Machine-learning estimates, not calculations

Calculations on orthorhombic NiB(010)/trigonal Mg3Sb2(10-11) with ML-estimated r²SCAN+rVV10 (remark: this method failed a lab check: work of separation) yield a work of separation of 1.08 J/m².
Calculations on Fm-3m Ag(110) on R-3m LiCoO2(10-14) with ML-estimated r²SCAN+rVV10 (remark: this method failed a lab check: work of separation) yield a work of separation of 1.16 J/m².
Calculations on Im-3m Ta(110) on Pm-3m LaZn(100) with ML-estimated r²SCAN+rVV10 yield a work of separation of 3.31 J/m².
With ML-estimated r²SCAN+rVV10, we obtain for rhombohedral Ni3C(11-23)/orthorhombic Cr3C2(001) a work of separation of 4.56 J/m².
Calculations on tetragonal Nb3B2(111)/cubic HfB12(111) with ML-estimated r²SCAN+rVV10 yield a work of separation of 5.71 J/m².
Calculations on cubic HfMo2(111)/cubic Rh(111) with ML-estimated r²SCAN+rVV10 yield a work of separation of 5.98 J/m².
With ML-estimated r²SCAN+rVV10, we obtain for tetragonal zirconia-structured ZrO2(001) covered by Ba(110) (remark: this method failed a lab check: a work of adhesion's change between two substrates) a work of separation of 1.28 J/m².
With ML-estimated r²SCAN+rVV10, we obtain for TiSi2(001) (Fddd)/rhombohedral Sr3V2O8(0001) (remark: this method failed a lab check: work of separation) a work of separation of 0.87 J/m².
With ML-estimated r²SCAN+rVV10, we obtain for Fm-3m Rh2P(111) on Fm-3m BaO(100) (remark: this method failed a lab check: work of separation) a work of separation of 0.9 J/m².
Calculations on cubic LaMg3(111)/tetragonal CuAlSe2(101) with ML-estimated r²SCAN+rVV10 (remark: this method failed a lab check: work of separation) yield a work of separation of 1.45 J/m².
Calculations on orthorhombic IrSi(101)/cubic LaCd(111) with ML-estimated r²SCAN+rVV10 yield a work of separation of 2.76 J/m².
Calculations on TiSi2(021) (Cmcm)/monoclinic HfS3(001) with ML-estimated r²SCAN+rVV10 (remark: this method failed a lab check: work of separation) yield a work of separation of 0.82 J/m².
Calculations on tetragonal TiGa3(112)/cubic LaRu2(110) with ML-estimated r²SCAN+rVV10 yield a work of separation of 3.29 J/m².
Calculations on P6/mmm ZrB2(0001) on Pn-3m SiC2N4(111) with ML-estimated r²SCAN+rVV10 (remark: this method failed a lab check: work of separation) yield a work of separation of 2.48 J/m².
Calculations on Pm-3m LaPd3(100) on Pa-3 CuS2(100) with ML-estimated r²SCAN+rVV10 yield a work of separation of 2.55 J/m².
Calculations on rhombohedral LaAlO3(01-12)/cubic Sr3BiN(100) with ML-estimated r²SCAN+rVV10 yield a work of separation of 2.06 J/m².
With ML-estimated r²SCAN+rVV10, we obtain for tetragonal Mo2N(100)/cubic Ca(110) a work of separation of 1.72 J/m².
With ML-estimated r²SCAN+rVV10, we obtain for cubic NbRh3(100)/rhombohedral B6O(0001) (remark: this method failed a lab check: work of separation) a work of separation of 4.12 J/m².
With ML-estimated r²SCAN+rVV10, we obtain for hexagonal WN(10-10)/rhombohedral RbTbS2(10-11) (remark: this method failed a lab check: work of separation) a work of separation of 0.32 J/m².
Calculations on monoclinic ZrSe3(001)/rhombohedral LiCoO2(10-14) with ML-estimated r²SCAN+rVV10 yield a work of separation of 0.63 J/m².
Calculations on hexagonal Nb2AlC(0001)/cubic Mo(110) with ML-estimated r²SCAN+rVV10 yield a work of separation of 5.3 J/m².
With ML-estimated r²SCAN+rVV10, we obtain for tetragonal SnO2(100)/tetragonal AlInP2(112) [zincblende (110)] a work of separation of 1.52 J/m².
With ML-estimated r²SCAN+rVV10, we obtain for Im-3m W(111) on P-3m1 Sc2C(01-11) a work of separation of 3.37 J/m².
Calculations on cubic Mo3Ge(100)/TiSi2(010) (Cmcm) with ML-estimated r²SCAN+rVV10 yield a work of separation of 4.63 J/m².